Learned estimates of DFT results for known or invented materials (not first-principles results).

ML-r2SCAN run on cubic Ni₆Bi₄O₁₉ (I23, no. 197), neutral oxygen monovacancy, O-rich chemical potentials finished: energy of formation = -0.1 eV